Estimated by a model fitted to DFT

m-HfO₂, Be-Ta pair (Beᵢ–Ta(Hf)); ML-estimated hybrid DFT (HSE06) (remark: shallow levels aren't counted); (0/−1) CTL above the VBM 5.15 eV
Ge-I, Li-Sb pair (Liᵢ–Sb(Ge)); surrogate hybrid DFT (HSE06) (remark: shallow levels aren't counted); (+2/0) CTL above the VBM 0.64 eV
cubic Y2O3 [Ia-3], Cu on Y's site next to I on O's site; estimated hybrid DFT (HSE06) (remark: shallow levels aren't counted); (−1/−2) CTL above the VBM 5.37 eV
anatase TiO₂, Sn-La pair (SnTi–LaTi); surrogate hybrid DFT (HSE06) (remark: shallow levels aren't counted); (+1/0) CTL above the VBM 0.93 eV
α-Al₂O₃ [R3̄c], vacancy-Be pair (VO–BeAl); ML-estimated hybrid DFT (HSE06) (remark: shallow levels aren't counted); (0/−1) CTL above the VBM 5 eV
beta-Ga₂O₃ [C2/m], C-F pair (Cᵢ–F(O)); ML-predicted hybrid DFT (HSE06) (remark: shallow levels aren't counted); (+3/+2) CTL above the VBM 1.98 eV
4H-SiC, C-Cl pair (Cᵢ–Cl(Si)); surrogate hybrid DFT (HSE06) (remark: shallow levels aren't counted); (0/−1) CTL above the VBM 2.52 eV
bixbyite In₂O₃ [Ia3̄], Sb-C pair (SbIn–CO); surrogate hybrid DFT (HSE06) (remark: shallow levels aren't counted); (+4/+2) CTL above the VBM 1.93 eV
2H-MoS2 [P63/mmc], Mg on Mo's site next to interstitial O; ML-estimated hybrid DFT (HSE06) (remark: shallow levels aren't counted); (0/−1) CTL above the VBM 0.54 eV
2H-WS₂ [P6₃/mmc], C-Ag pair (Cᵢ–Ag(W)); ML-hybrid DFT (HSE06) (remark: shallow levels aren't counted); (0/−1) CTL above the VBM 0.53 eV
zinc-blende Si₀.₅Ge₀.₅, Mn-Mg pair (MnGe–MgSi), ordered arrangement of the alloy atoms; ML-predicted hybrid DFT (HSE06) (remark: shallow levels aren't counted); (0/−1) CTL above the VBM 0.13 eV
BN [F-43m], La on B's site next to interstitial H; surrogate hybrid DFT (HSE06) (remark: shallow levels aren't counted); (+1/−1) CTL above the VBM 4.31 eV